In0.1875Al0.8125As/ZnSe on GaAs(001) by ML-HSE06 with spin–orbit coupling (remark: this method failed a lab check) -> electron barrier from the first layer into the second -0.16 eV
RhGa2Hf3Se9 (P-31m) by ML-r2SCAN+rVV10 -> predicted band gap 0.00 eV
CoPdP4 (P21/c) by ML-r2SCAN -> phonon-limited resistivity at 300 K 64 μΩ cm
BaHo2PdO5 (P4/mbm), neutral palladium vacancy, Pd-rich by ML-r2SCAN -> defect formation energy 2.90 eV
Ho(PO3)3 (R-3c) by ML-GW (G0W0@r2SCAN) (remark: 4f levels left out) -> predicted band gap 9.44 eV
CoCu2(CN)8·8H2O (P-1) by ML-r2SCAN+rVV10 -> mean electron mass 24.2 m_e
HfIr3 (100)/terbium nitride (100) interface by ML-r2SCAN+rVV10 with HSE06 band edges (remark: this method failed a lab check; 4f levels left out) -> electron barrier -0.04 eV
Ti2Ta2C3 (R-3m) by ML-r2SCAN -> phonon-limited resistivity at 300 K 16.6 μΩ cm